Learned estimates of DFT results for possibly hypothetical materials (not calculations):

* YSc2Ge6SbO12 [C2/m], (110) surface: ML-r2SCAN IP 5.21 eV
* C2O5Zr [#166], (01-15) surface plane: ML-r2SCAN IP 6.98 eV